Compound, Space group, Method, Electronic contribution to the dielectric constant from r2SCAN
AlGaCuPdO4, Fmm2, ML-r2SCAN, 7.0